Values estimated by a neural network for known or invented materials (not calculations)

Compound & Space group & Theory & Mean phonon frequency [cm-1] \\
\hline
F$_{12}$Ni$_{2}$PdZn & P2$_{1}$ & ML-r2SCAN+U & 305 \\
CdF$_{12}$V$_{2}$ & C2/m & ML-r2SCAN+U & 319 \\
Ra2GeSiP4 & I-4 & ML-r²SCAN & 209 \\
GaLiNi$_{2}$O$_{4}$ & Cmmm & ML-r2SCAN+U+rVV10 & 353 \\
Na$_{3}$Zr & Pmmn & ML-r²SCAN & 115 \\
MgZrPd2In2 & I-42d & ML-r²SCAN & 144 \\
GdK$_{3}$O$_{8}$P$_{2}$ & P2$_{1}$/m & ML-r²SCAN & 405 \\
La4O4S3 & Amm2 & ML-r²SCAN & 239 \\
CO & Pnnm & ML-r²SCAN & 683 \\
LiO$_{3}$Pa & P$\bar{1}$ & ML-r²SCAN & 328 \\
LaRhPO & P4/nmm & ML-r²SCAN & 236 \\
BaNb$_{4}$O$_{17}$Ti$_{3}$ & Fmm2 & ML-r²SCAN & 369 \\
HfHg$_{2}$Te$_{4}$ & C2/m & ML-r2SCAN+rVV10 & 89 \\
Cu$_{2}$GeS$_{2}$Se$_{2}$Zn & Fmm2 & ML-r²SCAN & 178 \\
CoGaMn$_{2}$Te$_{10}$Y$_{4}$ & P6$_{3}$mc & ML-r2SCAN+rVV10 & 116 \\
BiPdS & P2$_{1}$3 & ML-r²SCAN & 149 \\